A machine-learned model estimated all of the following values to approximate the stated functional; they are not calculations or measurements. Some random noise has been added.

When substitutional In placed at the Mg-on-Si(111) interface (remark: an idealized interface) is treated with ML-predicted r2SCAN, the segregation energy (best interface site versus semiconductor bulk, negative values favour pile-up) is -1.6 eV.
For the sequential binding energy (energy with which the preformed neutral cluster holds one further neutral interstitial) of an extra Ru atom between lattice sites added to the dopant-decorated vacancy C2V in silicon, ML-predicted HSE06 yields 3.7 eV.
Our ML-predicted HSE06 estimate of the complex binding energy (sum of the two neutral formation energies minus that of the neutral pair) for N at an interstitial site paired with a single Na interstitial at nearest-neighbour distance in rock-salt MgO is 5.47 eV.
The entry for the In_Ge substitutional defect as a nearest neighbour of the Ni_i defect in SiGe (F-43m) (remark: all defects neutral) records the ML-predicted HSE06 binding energy as 1.2 eV.
Estimated segregation energy (minimum dopant energy over interface sites minus its energy within the semiconductor) for Se occupying one Si site in the interfacial region of Ni5Ga3/Si(001) (remark: an idealized interface) (ML-predicted r2SCAN): about -1.9 eV.
Going by ML-predicted HSE06, the neutral complex binding energy for substitutional C on the W site in the first coordination shell of one Ta atom in place of a host W atom in bulk 2H-WSe2 should be 0.25 eV.
The ML-predicted r2SCAN segregation energy for the Ta interstitial at the interface of HfMo2 on SiGe(001) (remark: an idealized interface) is about -3.2 eV.
For monolayer WSe2 with an added Sc atom on top of the layer sitting right next to the Cl_Se substitutional defect, the pairing energy (isolated neutral defects minus neutral pair, positive if bound) expected from ML-predicted HSE06 is 3.31 eV.
Q: What is the ML-predicted r2SCAN relaxed separation work (lower of the values for leaving the impurity on the film or on the substrate) for Pd(001) bonded to HfO2(-111) (baddeleyite structure) with Mg at 8.4 atoms per nm² in between (remark: not checked against measurements)? A: 1.1 J/m².
Within the ML-predicted HSE06 approximation, the pairing energy (isolated neutral defects minus neutral pair, positive if bound) for an extra Zr atom between lattice sites immediately neighbouring a single Zn interstitial in cuprite Cu2O takes the value 2.3 eV.
